Estimated by a model fitted to DFT

Crystal; Space group; System; Theory; Remark; Result
monoclinic HfO2; P21/c; Ba on Hf's site next to interstitial O; ML-predicted hybrid DFT (HSE06); shallow levels aren't counted; transition level above valence band (-2/-4) 2.95 eV
quartz (SiO2); P3_221; S-Hf pair (SO–HfSi); ML-predicted hybrid DFT (HSE06); shallow levels aren't counted; transition level above valence band (+3/+2) 0.47 eV
alpha-Al2O3; R-3c; Li on Al's site next to Zn on Al's site; ML-hybrid DFT (HSE06); shallow levels aren't counted; transition level above valence band (-2/-3) 2.34 eV
diamond cubic Si; Fd-3m; Pd on Si's site next to interstitial Co; ML-estimated hybrid DFT (HSE06); shallow levels aren't counted; transition level above valence band (+1/0) 0.48 eV